Estimated by a model fitted to DFT

trigonal Si3N4 (10-10) covered by tetragonal SrTiN2 (001)
functional: estimated r2SCAN+rVV10
ideal work of separation (W_sep): 2.29 J m⁻²

tetragonal Nb4O5 (100) covered by tetragonal Nb5Se4 (110)
functional: estimated r2SCAN+rVV10
ideal work of separation (W_sep): 1.95 J m⁻²

perovskite GdGaO3 (001) covered by C15 HfMo2 (110)
functional: estimated r2SCAN+rVV10
remark: this method failed a lab check: work of separation
ideal work of separation (W_sep): 3.16 J m⁻²

tetragonal Cu2HgSiTe4 (110) covered by C15 ScNi2 (110)
functional: estimated r2SCAN+rVV10
remark: this method failed a lab check: work of separation
ideal work of separation (W_sep): 2.46 J m⁻²

Cu (001) on a MoSi-terminated Mo3Si (001) substrate
functional: estimated r2SCAN+rVV10
remark: this method has passed no lab check, and failed one on pairs that react
separation work: 3.4 J m⁻²

fluorite-type RaF2 (111) covered by cubic HfN (100)
functional: estimated r2SCAN+rVV10
remark: this method failed a lab check: work of separation
ideal work of separation (W_sep): 0.84 J m⁻²

Heusler Co2MnGe (110) covered by tetragonal TaO2 (100)
functional: estimated r2SCAN+rVV10
ideal work of separation (W_sep): 1.52 J m⁻²

P63/mmc Cr2AlC(0001) on Pm-3m Ti3AlC(100)
functional: estimated r2SCAN+rVV10
ideal work of separation (W_sep): 4.73 J m⁻²

Cmce Ga(111) on Fddd TiGe2(111)
functional: estimated r2SCAN+rVV10
ideal work of separation (W_sep): 1.58 J m⁻²

ZrSi2-type HfGe2 (001) covered by tetragonal WB (001)
functional: estimated r2SCAN+rVV10
ideal work of separation (W_sep): 2.84 J m⁻²

I41/amd LuPO4(100) on P42/mnm TiO2(100)
functional: estimated r2SCAN+rVV10
ideal work of separation (W_sep): 0.46 J m⁻²

hexagonal Cd (10-11) covered by WC-type ZrTe (11-20)
functional: estimated r2SCAN+rVV10
ideal work of separation (W_sep): 1.34 J m⁻²

trigonal PtS2 (0001) covered by tetragonal ScVO4 (100)
functional: estimated r2SCAN+rVV10
ideal work of separation (W_sep): 0.34 J m⁻²

Re (0001) on a Mo-terminated Mo3Si (001) substrate
functional: estimated r2SCAN+rVV10
remark: this method has passed no lab check, and failed one on pairs that react
separation work: 4.51 J m⁻²

rock-salt LiI (100) covered by fcc Cu (111)
functional: estimated r2SCAN+rVV10
remark: this method failed a lab check: work of separation
ideal work of separation (W_sep): 0.46 J m⁻²

L12 ScRh3 (100) covered by α-Pt2Si (100)
functional: estimated r2SCAN+rVV10
ideal work of separation (W_sep): 3.78 J m⁻²

hcp Os (10-10) covered by orthorhombic YGe (001)
functional: estimated r2SCAN+rVV10
ideal work of separation (W_sep): 3.47 J m⁻²

tetragonal Zr3GeO8 (103) covered by hexagonal Sc5Ge3 (10-10)
functional: estimated r2SCAN+rVV10
remark: this method failed a lab check: work of separation
ideal work of separation (W_sep): 3.39 J m⁻²

I41/amd Mo2N(101) on P-31c Ti6O(10-10)
functional: estimated r2SCAN+rVV10
ideal work of separation (W_sep): 5.05 J m⁻²

cubic BaF2 (111) covered by orthorhombic Pd3S (110)
functional: estimated r2SCAN+rVV10
remark: this method failed a lab check: work of separation
ideal work of separation (W_sep): 0.46 J m⁻²

orthorhombic OsP2 (010) covered by rhombohedral Sr2NI (0001)
functional: estimated r2SCAN+rVV10
ideal work of separation (W_sep): 0.42 J m⁻²

cubic C (110) covered by monoclinic ScNbO4 (010)
functional: estimated r2SCAN+rVV10
ideal work of separation (W_sep): 0.92 J m⁻²

Cmcm CaAg(111) on P63/mmc Zn(0001)
functional: estimated r2SCAN+rVV10
ideal work of separation (W_sep): 1.5 J m⁻²

bcc Li (100) covered by Heusler Co2FeSi (100)
functional: estimated r2SCAN+rVV10
ideal work of separation (W_sep): 2.47 J m⁻²

rhombohedral Sb2TeSe2 (0001) covered by tetragonal La2O2Te (101)
functional: estimated r2SCAN+rVV10
ideal work of separation (W_sep): 0.41 J m⁻²

trigonal ZrS2 (0001) covered by rhombohedral Ti8C5 (0001)
functional: estimated r2SCAN+rVV10
remark: this method failed a lab check: work of separation
ideal work of separation (W_sep): 2.8 J m⁻²

tetragonal Sr4As2O (001) covered by orthorhombic Ni2Ge (001)
functional: estimated r2SCAN+rVV10
remark: this method failed a lab check: work of separation
ideal work of separation (W_sep): 1.78 J m⁻²

rhombohedral CsICl2 (10-11) covered by WC-type MoP (0001)
functional: estimated r2SCAN+rVV10
remark: this method failed a lab check: work of separation
ideal work of separation (W_sep): 2.3 J m⁻²

tetragonal MnIr (112) covered by AuCu3-type TmIn3 (100)
functional: estimated r2SCAN+rVV10
ideal work of separation (W_sep): 3.16 J m⁻²

rhombohedral Al2O3 (01-12) covered by tetragonal VNi3 (001)
functional: estimated r2SCAN+rVV10
remark: this method failed a lab check: work of separation
ideal work of separation (W_sep): 2.87 J m⁻²

rock-salt KF (100) covered by orthorhombic ThS2 (100)
functional: estimated r2SCAN+rVV10
ideal work of separation (W_sep): 0.23 J m⁻²

rhombohedral CaSnF6 (01-12) covered by hexagonal FeSn (10-10)
functional: estimated r2SCAN+rVV10
remark: this method failed a lab check: work of separation
ideal work of separation (W_sep): 0.61 J m⁻²